Surrogate-model predictions

4H-SiC (P63mc), Sn on C's site next to interstitial O; ML-predicted DFT-HSE06 (remark: shallow levels aren't counted); transition level above valence band (+1/0) 1.07 eV
α-quartz silica, $\mathrm{Be_{Si}}$–$\mathrm{Na_{i}}$; surrogate DFT-HSE06; binding energy (positive if they attract) (Fermi level at the valence band's top) 0.31 eV
monoclinic zirconium dioxide (P2$_{1}$/c), migration of the Al interstitial, -1 charge state; ML-estimated DFT-HSE06; migration barrier 2.13 eV
zinc-blende ZnS (F$\bar{4}$3m), migration of the Zr interstitial, +4 charge state; ML-estimated DFT-r2SCAN; migration barrier 1.82 eV
zinc-blende indium phosphide, $\mathrm{Cd_{In}}$–$\mathrm{Ga_{P}}$; surrogate DFT-HSE06; binding energy (positive if they attract) (Fermi level at the valence band's top) 1.82 eV
monoclinic hafnia (P2$_{1}$/c), $\mathrm{Be_{Hf}}$–$\mathrm{C_{O}}$; ML-estimated DFT-HSE06 (remark: shallow levels aren't counted); transition level below conduction band (+2/0) 2.18 eV
beta-silicon nitride, $\mathrm{Ag_{Si}}$–$\mathrm{C_{Si}}$; estimated DFT-HSE06; binding energy (positive if they attract) (between neutral defects) 1.49 eV
c-indium(III) oxide, $\mathrm{S_{O}}$–$\mathrm{Zn_{In}}$; ML-DFT-HSE06 (remark: shallow levels aren't counted); transition level above valence band (+5/+3) 1.19 eV